According to ML-r²SCAN, NiInSiTe4 (I-4) has a cohesive energy of 3.17 eV per atom.
According to ML-r²SCAN, InCo2Te2 (Cmmm) has a Young's modulus of 58 GPa.
According to ML-HSE06 + SOC, InAs0.125P0.875/In0.6875Al0.125Ga0.1875As0.1875P0.8125 on In0.75Al0.25As(110) has an estimated bandgap of In0.6875Al0.125Ga0.1875As0.1875P0.8125 of 1.06 eV.
At the ML-r²SCAN level, Y9ScZn3InAu7 (Pmmn) shows a D(E_F) of 0.559 per eV per atom.
At the ML-r²SCAN+rVV10 and r²SCAN level, BeZn3Te4 (P-43m) shows a longitudinal piezoelectric e constant maximised over direction of 0.07 C/m².
According to ML-r²SCAN, Y3AlAs4Au3 (P-1) (remark: probably metallic, and in good metals electrons carry most of the heat) has a κ_min of 0.597 W m-1 K-1.
At the ML-r²SCAN level, Sc2MgRuC (P4/mmm) shows a transverse acoustic velocity of 4.18 km/s.
According to ML-r²SCAN, PuHf4TiB4N10 (C2/m) has an interband ε_2 at 5 eV of 5.14.
At the ML-r²SCAN level, FrZnGaF6 (Imma) shows an estimated smallest valence-to-conduction band separation at the same k-point of 4.83 eV.
At the ML-r²SCAN and r²SCAN+rVV10 level, K3Ag3N2 (R-3m) shows an ε_ion of 4.06.
According to ML-r²SCAN, MgCd3Ga5CuS12 (P1) has a ρ_calc of 3.94 g/cm3.
At the ML-r²SCAN+U level, NiPtO3 (P2_1/c) shows an estimated smallest valence-to-conduction band separation at the same k-point of 1.84 eV.
According to ML-r²SCAN, TaCo2Si2 (I4/mmm) has an optical absorption per unit volume of a small spherical particle in water between 400 and 700 nm of 14.8 μm²/μm³.
At the ML-r²SCAN level, ZnNi7As8F8 (P4/mbm) shows a bulk modulus B of 94 GPa.
According to ML-r²SCAN, Mg5WPd6 (Immm) has a (ρλ)_max (worst transport axis) of 23.6 ×10⁻¹⁶ Ω m².
At the ML-r²SCAN+rVV10 level, a film of magnesium metavanadate (001) on magnesium pyrovanadate (010) shows an interface dipole (ID) of -0.13 eV.